# Estimates from a network trained on simulations (not first-principles results)

formula & symmetry & method & predicted electronic band gap [eV] \\
\hline
tetragonal CaTaWO6 & P42nm & ML-HSE06 & 1.7 \\